These calculated values have been blurred a little, so none is exact

compound; system; functional; binding energy (positive if they attract) (vanadium_Si(+1) + F_i(-1) → vanadium_Si–F_i(0)) [eV]
4H-SiC; vanadium-on-Si substitution neighboring F at an interstitial site; approximate HSE06; 1.24